Surrogate-model predictions

At the ML-predicted r2SCAN+rVV10 level, B2 YbIn(100) grown on hexagonal Zr5Al3C(10-10) shows an interfacial work of separation of 2.52 J/m². At the ML-predicted r2SCAN+rVV10 level, monoclinic MoO2(010) grown on cubic MgPd(110) shows an interfacial work of separation of 1.74 J/m². According to ML-predicted r2SCAN+rVV10, AlB2-type ThNi2(10-11) grown on rhombohedral RbTbS2(10-11) (remark: this method failed a lab check: work of separation) has an interfacial work of separation of 1.19 J/m². At the ML-predicted r2SCAN+rVV10 level, Pm-3m BaMoO3(110) on F-43m AlP(110) (remark: this method failed a lab check: work of separation) shows an interfacial work of separation of 1.77 J/m².